Machine-learning estimates, not calculations

wurtzite AlN (P63mc), C_N-Cd_Al complex by estimated HSE06 => reaction energy gain for C_N(+4) + Cd_Al(0) → C_N–Cd_Al(+4) 3.67 eV